Estimates, from a fitted model

For each compound: ML-estimated heat of formation [eV/atom]; ML-estimated modulus of compression [GPa]; ML-estimated atomic volume [Å³ per atom]; ML-estimated melting point [K]
BiSeCl [P2_1/c]: -0.66 30.0 27.5 790
Gd3Ta8N16: -1.35 246 11.72 2300
Y2SeO2: -3.57 114 17.14 2300
SrLiN [Pnma]: -0.60 60 17.19 1200
WBi2Br2O11: -0.80 49.9 14.84 860
Mn(CuO2)2: -1.24 132 10.21 1300
PtSe: -0.32 104 20.7 1500
CuBrO4: -0.18 33.5 13.87 600